Estimates for ideal, clean interfaces

According to ML-estimated r2SCAN+rVV10, bcc Cr(100) with a cubic YB12(110) overlayer has a work of separation of 5.27 J/m².
At the ML-estimated r2SCAN+rVV10 level, Fm-3m BaF2(110) on Fm-3m CeO2(110) shows a work of separation of 0.75 J/m².
According to ML-estimated r2SCAN+rVV10, orthorhombic Pd3Te2(021) with a rhombohedral Bi(0001) overlayer has a work of separation of 1.05 J/m².
According to ML-estimated r2SCAN+rVV10, orthorhombic BaPd(111) with a tetragonal TiH2(101) overlayer has a work of separation of 1.27 J/m².
According to ML-estimated r2SCAN+rVV10, body-centered cubic Li(100) with a TiAl3-type NbGa3(112) overlayer has a work of separation of 1.86 J/m².
According to ML-estimated r2SCAN+rVV10, Tl(0001) on MgSiN2(100) (β-NaFeO2 structure) (remark: this method failed its lab check) has a work of separation of 0.91 J/m².
At the ML-estimated r2SCAN+rVV10 level, a Na(110)/Ti2N(110) stack (remark: this method has passed no lab check, and failed one on pairs that react) shows a work of separation of 1.16 J/m².
At the ML-estimated r2SCAN+rVV10 level, hexagonal Zr3Al3C5(0001) with a hexagonal Be(0001) overlayer shows a work of separation of 2.63 J/m².
At the ML-estimated r2SCAN+rVV10 level, hexagonal CrSb(0001) with a hexagonal SrAg5(0001) overlayer shows a work of separation of 1.8 J/m².
At the ML-estimated r2SCAN+rVV10 level, cubic AuZn(100) with a hexagonal close-packed Lu(0001) overlayer shows a work of separation of 3.67 J/m².
According to ML-estimated r2SCAN+rVV10, tetragonal CoPt(101) with a tetragonal PdHg(110) overlayer has a work of separation of 2.56 J/m².
At the ML-estimated r2SCAN+rVV10 level, orthorhombic Bi2TeO6(110) with a TiSi2(001) (Cmcm) overlayer (remark: this method failed a lab check: work of separation) shows a work of separation of 2.48 J/m².
According to ML-estimated r2SCAN+rVV10, tetragonal CuInS2(101) with a WC-type ZrTe(10-10) overlayer (remark: this method failed a lab check: work of separation) has a work of separation of 0.32 J/m².
According to ML-estimated r2SCAN+rVV10, Fm-3m Co(111) on Fm-3m Ni(100) has a work of separation of 4.37 J/m².
According to ML-estimated r2SCAN+rVV10, hexagonal AlB2(0001) with a cubic TiRu(100) overlayer has a work of separation of 5.53 J/m².
According to ML-estimated r2SCAN+rVV10, cubic ZnGa2O4(100) with a tetragonal MgSiAs2(001) overlayer has a work of separation of 2.94 J/m².
According to ML-estimated r2SCAN+rVV10, a Sb(0001)/ZnF2(100) stack (remark: this method has passed no lab check, and failed one on pairs that react) has a work of separation of 0.27 J/m².
At the ML-estimated r2SCAN+rVV10 level, P-31m Ta2N(10-10) on I4/mmm MoSi2(001) shows a work of separation of 4.05 J/m².
According to ML-estimated r2SCAN+rVV10, hexagonal SrCuAs(10-12) with a γ-Ni(110) overlayer (remark: this method failed a lab check: work of separation) has a work of separation of 2.32 J/m².
According to ML-estimated r2SCAN+rVV10, rhombohedral Al6Ge5(11-20) with a body-centered cubic Ta(100) overlayer (remark: this method failed a lab check: work of separation) has a work of separation of 3.94 J/m².
According to ML-estimated r2SCAN+rVV10, Pbcn Rh2O3(100) on I-42m Cu2ZnGeS4(110) has a work of separation of 0.96 J/m².
According to ML-estimated r2SCAN+rVV10, cubic CsCl(100) with a cubic LaPd3(100) overlayer (remark: this method failed a lab check: work of separation) has a work of separation of 0.61 J/m².
According to ML-estimated r2SCAN+rVV10, tetragonal RbN3(100) with a monoclinic TaTe2(20-1) overlayer (remark: this method failed a lab check: work of separation) has a work of separation of 0.27 J/m².
According to ML-estimated r2SCAN+rVV10, monoclinic Nb2Se(001) with a cubic V3Ge(100) overlayer has a work of separation of 2.2 J/m².